## Nd4InSe3 (I4/mmm), pair of In_Se and Se_In antisite defects, charge: 0
ML-r²SCAN results
energy cost of swapping two nearby atoms: 2.0 eV

## Ca2TiPbOF8 (P1), T = 300 K
ML-r²SCAN results
κ_lat without phonon-isotope scattering: 1.1 W m⁻¹ K⁻¹

## Sc4Te5Po (C2/m)
ML-r²SCAN results
bulk modulus: 41 GPa

## SrBe2Al6Cd2Sb12 (P64)
ML-r2SCAN+rVV10 results
bulk modulus: 51 GPa

## Sc3Pt4Si4 (Immm)
ML-r²SCAN results
G-modulus: 81 GPa

## amorphous barium-calcium-molybdenum (70 at.% Ba, 25 at.% Ca and 5 at.% Mo)
ML-r²SCAN results
remark: a learned potential made the glass
dens.: 4.0 g/cm³

## Ru2NiMnO6 (P2/m)
ML-r2SCAN+U and HSE06 results
high-frequency dielectric constant: 8

## TbPdSb(0001) surface (P63/mmc)
ML-r²SCAN results
γ_surf: 1.2 J/m2

## RbTlSe3 (Cmc21), (100) surface
ML-r²SCAN results
γ_surf: 0.2 J/m2

## Ag2BeSiSe4 (I-4), Ba_{Be} center
ML-r2SCAN with HSE06 band edges results
remark: further charges may be stable
E(0/-1) - E_VBM: 2.6 eV

## amorphous B60Fe24Y16 oxide
ML-r2SCAN+rVV10 results
remark: a learned potential made the glass
ΔE_form: -2.7 eV/atom

## melt-quenched amorphous Al33.1Si9.03B0.86O33.07N23.95
ML-r2SCAN with HSE06's shift results
remark: a learned potential made the glass; this method failed a lab check
predicted optical gap E_opt from Tauc extrapolation: 4.8 eV